Estimates, from a fitted model

# ML-estimated formation enthalpy [eV/atom]; ML-estimated thermal conductivity k [W m⁻¹ K⁻¹]; ML-estimated melting point [K]; ML-estimated highest phonon frequency [cm-1]; ML-estimated mean atomic volume [Å³]
Sr4Zn3SO10, -2.5 1.45 1607 943 14.07
CuH12Br2O6, -0.9 1.86 482 3672 10.32
KBrF2, -1.8 0.95 496 428 20.0
OsPd3, 0.09 57 1780 223 14.36
EuHgBr4, -1.5 0.57 743 185 32.3
Pt16O7, -0.14 25.4 1437 478 13.79
BiFeF6, -2.5 1.71 826 583 14.79
GaHICl3, -0.9 0.91 325 1445 28.8
Na3AuTe2, -0.79 0.88 923 203 29.1
cubic bismuth monoxide (space group #225), -1.0 31.0 1110 290 17.48
Rb4CaBr6, -2.1 0.78 950 168 38.1
TlAg2F5, -1.5 0.92 703 414 14.94
FeAg2SiS4, -0.56 0.78 1200 507 20.5
Ca3PrHf3GaO12, -3.5 1.88 2130 769 12.98
cubic Rb2NaLuF6 (space group #225), -3.6 1.74 1289 483 16.97
Cu2As6, -0.03 4.58 853 267 21.1
Hf5As3, -1.0 3.84 2412 253 19.10
Cu3Co, 0.07 92 1239 274 11.63
PdBr3, -0.39 1.73 511 245 27.7
hexagonal EuGe5 (space group #191), -0.30 7.5 931 237 21.1
BiS0.38Se0.62I, -0.38 0.58 803 261 31.2
DyV2O3, -2.8 5.2 2438 534 11.28
Tb9Pr3Re4O32, -3.1 1.86 1966 819 13.11
La4Tl3, -0.48 0.82 1310 130 31.7